Estimates from a network trained on simulations for real and hypothetical materials

crystal  space group  method  Pugh's ratio B/G
TlSn2Cl5  I4/mcm  ML-r2SCAN+rVV10  1.78